Values estimated by a neural network for possibly hypothetical materials.

## solid solution of mercury in copper at a temperature of 400 K
ML-DFT-r2SCAN results
Gibbs free energy of grain boundary segregation: -0.55 eV

## solid solution of zirconium in tantalum at a temperature of 750 K
ML-DFT-r2SCAN results
Gibbs free energy of grain boundary segregation: -0.52 eV

## solid solution of beryllium in titanium at a temperature of 600 K
ML-DFT-r2SCAN results
Gibbs free energy of grain boundary segregation: -0.38 eV

## solid solution of strontium in copper at a temperature of 750 K
ML-DFT-r2SCAN results
Gibbs free energy of grain boundary segregation: -1.94 eV